Approximate values from a learned model.

compound; symmetry; theory; absorption of a small sphere in water (400 to 700 nm) [μm²/μm³]
La2Y4Sb2As3P; R-3m; ML-r²SCAN; 11.0